Output of a DFT surrogate for materials that may not exist:

With ML-DFT-HSE06, we obtain for the Zn_Li defect in cubic lithium zinc antimonide (remark: further charges may be stable) an acceptor ionization energy (0/−1) of 0.79 eV. Calculations on Ba on Cd's site in CdIn2GeAs4 (I-42m) with ML-r2SCAN+rVV10 with HSE06 band edges (remark: further charges may be stable) yield an acceptor ionization energy (0/−1) of 0.93 eV. With ML-DFT-HSE06, we obtain for the Li_Ca defect in CaAg2SiSe4 (I222) (remark: further charges may be stable) an acceptor ionization energy (0/−1) of 0.00 eV. With ML-r2SCAN with HSE06 band edges, we obtain for the Mg_Cu defect in K2CuBiAuS6 (P-1) (remark: further charges may be stable) an acceptor ionization energy (0/−1) of 1.27 eV.